Estimates for ideal, clean interfaces

Within estimated r2SCAN+rVV10, a B2 YAg(110)/tetragonal AlInAs2(112) [zincblende (110)] junction (remark: this method failed a lab check: work of separation) is found to have an interfacial work of separation of 1.78 J/m^2. the interface between Al(111) and Si-terminated Ti3SiC2(0001) was studied in estimated r2SCAN+rVV10 (remark: this method has passed no lab check, and failed one on pairs that react), where its interfacial work of separation equals 2.3 J/m^2. Within estimated r2SCAN+rVV10, a fcc Au(100)/orthorhombic CuSbS2(001) junction (remark: this method failed a lab check: work of separation) is found to have an interfacial work of separation of 1.16 J/m^2. a cubic Ir(111)/monoclinic Pt3Si(10-1) junction was studied in estimated r2SCAN+rVV10, where its interfacial work of separation equals 3.74 J/m^2.